Task: estimate the ML-r²SCAN result for orthorhombic C$_3$Cd$_2$Ti$_5$ [C222, no. 21].
Answer: formation energy from the elements -0.7 eV atom⁻¹

Task: estimate the ML-r²SCAN with hybrid band edges result for a Si$_3$Ge channel with an a-Ge$_2$Nb$_2$O$_9$ dielectric (remark: a learned potential made the glass; this method failed a lab check).
Answer: conduction band offset (insulator relative to the semiconductor) 0.8 eV